# Machine-learning estimates

Crystal; Theory; Remark; Mass density [g/cm^3]
amorphous yttrium aluminum hafnium oxide (Al/(Y+Al+Hf) = 0.42, Hf/(Y+Al+Hf) = 0.11); ML-r2SCAN+rVV10; a learned potential made the glass; 5.0